Surrogate-model predictions

antiferrodistortive SrTiO₃, defect pair of substitutional iron on the strontium site and antisite titanium on the strontium sublattice | ML-estimated HSE06 (remark: shallow levels aren't counted) | (0/-1) charge transition level above the VBM: 3.27 eV
monoclinic HfO₂, defect pair of substitutional scandium on the hafnium site and substitutional silicon on the hafnium site | ML-HSE06 (remark: shallow levels aren't counted) | (-1/-2) charge transition level above the VBM: 4.89 eV
low quartz (SiO₂), defect pair of substitutional strontium on the silicon site and potassium at an interstitial site | surrogate HSE06 (remark: shallow levels aren't counted) | (+1/0) charge transition level above the VBM: 1.87 eV
zinc blende GaP, defect pair of substitutional carbon on the gallium site and substitutional titanium on the gallium site | ML-HSE06 (remark: shallow levels aren't counted) | (0/-1) charge transition level above the VBM: 1.78 eV
β-Si₃N₄, defect pair of substitutional magnesium on the silicon site and substitutional scandium on the silicon site | surrogate HSE06 (remark: shallow levels aren't counted) | (0/-1) charge transition level above the VBM: 0.83 eV
4H-SiC, defect pair of substitutional aluminum on the silicon site and substitutional zinc on the carbon site | ML-estimated HSE06 (remark: shallow levels aren't counted) | (-2/-3) charge transition level above the VBM: 2.83 eV
HfSiO₄ (I4₁/amd, no. 141), defect pair of substitutional sodium on the hafnium site and substitutional zirconium on the silicon site | ML-HSE06 (remark: shallow levels aren't counted) | (+2/+1) charge transition level above the VBM: 0.11 eV
2H-AlN, defect pair of substitutional carbon on the nitrogen site and substitutional indium on the aluminum site | ML-estimated HSE06 (remark: shallow levels aren't counted) | (+1/0) charge transition level above the VBM: 0.67 eV
diamond cubic Si (Fd-3m), interstitial Cu next to interstitial Mn | surrogate HSE06 (remark: shallow levels aren't counted) | (+2/+1) charge transition level above the VBM: 0.52 eV
α-Al₂O₃, defect pair of substitutional lanthanum on the aluminum site and substitutional rhenium on the aluminum site | ML-estimated HSE06 (remark: shallow levels aren't counted) | (+2/+1) charge transition level above the VBM: 2.99 eV
monoclinic Ga₂O₃, defect pair of manganese at an interstitial site and manganese at an interstitial site | ML-predicted HSE06 (remark: shallow levels aren't counted) | (+1/0) charge transition level above the VBM: 3.7 eV
alpha-CaF₂, defect pair of substitutional silicon on the calcium site and a fluorine vacancy | ML-HSE06 (remark: shallow levels aren't counted) | (+3/+1) charge transition level above the VBM: 5.89 eV
rutile GeO₂ (P4₂/mnm, no. 136), defect pair of substitutional carbon on the oxygen site and lithium at an interstitial site | ML-predicted HSE06 (remark: shallow levels aren't counted) | (0/-1) charge transition level above the VBM: 2.44 eV
molybdenite (MoS₂) (P6₃/mmc, no. 194), defect pair of substitutional germanium on the molybdenum site and substitutional oxygen on the sulfur site | surrogate HSE06 (remark: shallow levels aren't counted) | (0/-1) charge transition level above the VBM: 0.23 eV
HfZrO₄ (Pc, no. 7), defect pair of substitutional calcium on the zirconium site and substitutional strontium on the hafnium site, ordered alloy structure | ML-predicted HSE06 (remark: shallow levels aren't counted) | (+1/0) charge transition level above the VBM: 0.68 eV
m-ZrO₂, defect pair of substitutional tantalum on the zirconium site and interstitial zirconium | estimated HSE06 (remark: shallow levels aren't counted) | (+5/+4) charge transition level above the VBM: 2.96 eV